# Surrogate-model predictions for possibly hypothetical materials

MgPd<sub>5</sub>S (space group P4/mmm) / ML-r²SCAN / modulus of elasticity in shear 54 GPa